{"compound": "c-BN(001) contacted by Zr3Ga2", "method": "ML-r2SCAN with HSE06 band edges", "remark": "this method failed a lab check", "electron barrier [eV]": 3.14}
{"compound": "AlSb(110) contacted by ZrAg", "method": "ML-r2SCAN with HSE06 band edges", "remark": "this method failed a lab check", "electron barrier [eV]": 0.81}
{"compound": "3C-SiC(110) contacted by TiRu", "method": "ML-r2SCAN with HSE06 band edges", "remark": "this method failed a lab check", "electron barrier [eV]": 0.43}
{"compound": "SiGe(001) contacted by AuPb2", "method": "ML-r2SCAN with HSE06 band edges", "remark": "this method failed a lab check", "electron barrier [eV]": 0.81}